Machine-learning estimates for possibly hypothetical materials (not first-principles results):

ML-r²SCAN+U and PBEsol+U run on MnPbO₄ (#95) finished: α_e = 11.8 Å³ per formula unit
ML-r²SCAN shifted to the HSE06 gap run on LaBiTc₂O₁₀ (#1) finished: static refractive index n(0) = 2.18
ML-r2SCAN meta-GGA run on Zr₂Al₇B₃ (#191) finished: volume = 14.3 Å³ per atom
ML-r2SCAN meta-GGA run on Zr₃Nb₈Mo (#160) finished: magnetic moment = 0.002 μB per atom
ML-r2SCAN meta-GGA run on Ti₃Ta₂Si₆ (#65) finished: figure of merit ρλ along the optimal transport axis = 19.2 ×10⁻¹⁶ Ω m²
ML-r2SCAN meta-GGA run on Pu₃Cl₃F₅ (#189) finished: total density of states (TDOS) at E_F = 1.02 per eV per atom
ML-r²SCAN with spin–orbit coupling run on Ba₈Bi₄O₁₇ (#1) finished: r2SCAN-calculated gap including spin-orbit effects = 1.16 eV
ML-r²SCAN+U run on Cr2Fe2AsPCl2O8 (P2), at 300 K finished: v_median of heat-carrying phonons = 2.40 km s⁻¹
ML-r²SCAN with spin–orbit coupling run on fluorite thoria finished: r2SCAN-calculated gap including spin-orbit effects = 4.87 eV
ML-PBE0 run on In₁₂MnSb₃O₂₈ (#5) finished: maximum local magnetic moment = 2.52 Bohr magnetons
ML-r²SCAN+rVV10 run on ordered SiAs₀.₅P₀.₅ (#2), at a temperature of 300 K finished: phonon thermal diffusivity = 19.8 mm²/s
ML-r2SCAN meta-GGA run on Sr2ScHoS5 (Cmc21) finished: S-wave velocity V_S = 2.71 km s⁻¹
ML-r2SCAN meta-GGA run on Mg₂AuGa₂ (#12) finished: cohesion energy calculated with SO coupling = 2.78 eV/atom
ML-r2SCAN meta-GGA run on LaY₆Sn₂ (#123) finished: R(550 nm) = 48.2 %
ML-r2SCAN meta-GGA run on BiInGeO6 (P-31c), at 300 K finished: isochoric volumetric heat capacity = 2.64 MJ/(m³ K)
ML-r²SCAN+rVV10 run on Sn4AsS3 (P4/mmm) finished: imaginary part of the interband dielectric function at 2 eV = 37.8
ML-r2SCAN meta-GGA run on SrCaAl₂In₃N₃ (#99) finished: elastic stiffness constant C12 = 56 GPa
ML-r2SCAN meta-GGA run on RuPd₂Al₃ (#123) finished: average speed of sound = 3.73 km s⁻¹
ML-r2SCAN meta-GGA run on SrRhRu (#164) finished: minimum principal-axis bare plasma energy ħω_p,min = 1.83 eV
ML-r2SCAN meta-GGA run on CaNi6CuMn2 (P6/mmm) finished: imaginary part of the interband dielectric function at 1.25 eV = 29.6
ML-r²SCAN+U and HSE06 run on V3OF5 (C2/m) finished: ionic dielectric constant ε_ion = 4.19
ML-r2SCAN meta-GGA run on CuZn4Ga (Fmmm) finished: minimum principal-axis bare plasma energy ħω_p,min = 6.83 eV
ML-r2SCAN meta-GGA run on Y4Mg3Fe (P4/mmm) finished: ρλ product along the least favorable axis = 30.3 ×10⁻¹⁶ Ω m²
ML-HSE06 hybrid DFT run on K₄Sn₄Te₄Br₃Cl (#6) finished: sub-gap reflectivity R = 0.217